A fitted model's guesses for possibly hypothetical materials (not first-principles results).

We ran ML-r²SCAN, quasi-harmonic to first order on AlIn (space group P63/mmc) and found that its average linear CTE at room temperature (r2SCAN) is 20.6 ×10⁻⁶ K⁻¹.